Machine-learning estimates, not calculations

With estimated HSE06, we obtain for Sn on Hf's site next to interstitial N in monoclinic HfO2 [P21/c] (remark: shallow levels aren't counted) a (-1/+1) charge transition level above the VBM of 2.56 eV.